According to ML-r2SCAN with HSE06 band edges, ZrNi2Si2 on a SiGe(001) substrate (remark: this method failed a lab check) has a Schottky barrier Φn of 0.70 eV.

At the ML-r2SCAN with HSE06 band edges level, Li on Mg's site in Mg2C (Fm-3m) (remark: further charges may be stable) shows a charge-state transition level (0/−) referenced to the VBM of 0.05 eV.

According to ML-r2SCAN+rVV10, Zn6As2Si4Te5 (P21) has a bulk elastic modulus of 60 GPa.

According to ML-r2SCAN+rVV10 with HSE06 band edges, a tetragonal Pt2Si(100)/tetragonal LaOF(001) Schottky contact (remark: this method failed a lab check) has a Schottky barrier Φn of 3.77 eV.

According to ML-r²SCAN, V9Cu3Si15As5 (P-3m1) has an electrical resistivity at 300 K of 46.1 μΩ cm.

According to ML-r²SCAN, the (112) surface plane of strontium hafnium tin oxide Sr8Hf3Sn5O24 (#88) has a surface energy per unit area of 1.54 J m⁻².

According to ML-r2SCAN+U and HSE06, the lithium gallium scandium oxide Li2GaScO4 (#11) has an εs of 18.0.

According to ML-r²SCAN, a film of In3Mo on a-Al2O3 (remark: a learned potential made the glass; this method failed a lab check) has an effective work function (EWF) of 4.05 eV.

According to ML-r2SCAN+rVV10, the mercury scandium sulfide Hg2Sc2S5 (#51) has an estimated energy gap of 1.31 eV.

According to ML-r²SCAN, V3Si on c-BN(001) has a specific interfacial energy of 3.42 J m⁻².

At the ML-r2SCAN+rVV10 level, Bi3Ga2Cr3Fr2Te4O6 (#38) (remark: without LO-TO splitting) shows a highest Γ-point phonon frequency of 715 cm-1.

According to ML-r²SCAN, the a-SiO2/a-HfO2 heterostructure with a ternary oxide interlayer of 50 cation% Ce and 50 cation% U (remark: a learned potential made the glass; this method failed a lab check; the HfO2 is largely crystalline) has a Vt shift of -0.389 V.

At the ML-r²SCAN level, the Ca-La-Pd-Al compound CaLaPd2Al2 (#8) shows a ΔHf of -0.77 eV atom⁻¹.

At the ML-r²SCAN level, Ir3NiSn6 (R-3m) shows a bulk elastic modulus of 129 GPa.

At the ML-r2SCAN+rVV10 level, the strontium niobium vanadium oxide SrNb2V3O12 (#72) (300 K) shows an isotopically pure lattice thermal conductivity of 2.38 W/mK.

At the ML-r2SCAN+rVV10 level, Sr(001) on top of Si-terminated RuSi(111) (caesium chloride structure) (remark: this method failed a lab check) shows a separation work of 2.06 J m⁻².